ML-r²SCAN gives amorphous Se52P48 oxynitride with 32% N (remark: a learned potential made the glass) an ε(0) of 8.5.
ML-r²SCAN predicts that Mn$_{2}$Ga$_{6}$As$_{3}$ (P2$_{1}$/c) has a bulk elastic modulus of 60 GPa.
an ML model of a dielectric-dependent hybrid with spin–orbit coupling gives the β-Bi$_{x}$Lu$_{1-x}$YO$_{3}$ (x = 0.75)/β-Al$_{0.5}$In$_{0.25}$Ga$_{1.25}$O$_{3}$ heterojunction, pseudomorphic on β-Al$_{0.25}$Ga$_{1.75}$O$_{3}$(001) (remark: this method failed a lab check) a valence band lineup (first layer measured from the second layer) of 1.21 eV.
ML-r²SCAN+rVV10 gives Mg$_{4}$Ni$_{4}$GeBi$_{3}$ (P-43m) a shear modulus μ of 43.6 GPa.
an ML model of a dielectric-dependent hybrid with spin–orbit coupling predicts that the LaScO$_{3}$/Sr$_{x}$Pb$_{1-x}$SnO$_{3}$ (x = 0.5) heterojunction, pseudomorphic on KTaO$_{3}$(001) (remark: this method failed a lab check) has a conduction band lineup (second layer measured from the first layer) of -2.41 eV.
ML-HSE06 with spin–orbit coupling predicts that the Zn$_{x}$Cd$_{1-x}$Se (x = 0.0625)/Zn$_{0.125}$Cd$_{0.5625}$Mg$_{0.3125}$Se heterojunction, pseudomorphic on GaSb(001) (remark: this method failed a lab check) has a conduction band lineup (second layer measured from the first layer) of 0.39 eV.
ML-r²SCAN+rVV10 gives monolayer BiOBr contacted by AuAl$_{2}$(111) an unrelaxed interfacial cleavage energy of 0.33 J/m2.
ML-r²SCAN+rVV10 predicts that ordered Cd$_{0.5}$Zn$_{0.5}$As (P31c) has a bulk elastic modulus of 63 GPa.
ML-r²SCAN+rVV10 gives non-crystalline Y$_{0.64}$La$_{0.15}$Lu$_{0.14}$Si$_{0.07}$O$_{1.53}$ (remark: a learned potential made the glass) a density of 5.72 g cm⁻³.
ML-r²SCAN gives an isolated Se solute atom in Ag (P6$_{3}$/mmc) a heat of solution ΔH$_{sol}$ from the pure element of 0.10 eV.
ML-r²SCAN predicts that non-crystalline B$_{0.71}$Ba$_{0.15}$Ti$_{0.14}$O$_{1.5}$ (remark: a learned potential made the glass) has an ε(0) of 7.6.
ML-r²SCAN+rVV10 gives non-crystalline Hf$_{0.66}$Si$_{0.27}$Al$_{0.07}$O$_{1.96}$ (remark: a learned potential made the glass) a density of 7.08 g cm⁻³.